Within ML-r2SCAN+rVV10, ScGa4Sb5 [P-1] (remark: without LO-TO splitting) is found to have an ω_max(Γ) of 259 cm⁻¹.

Sr4Ti4GeN7 [P3m1] was studied in ML-r²SCAN, where its K0 equals 122 GPa.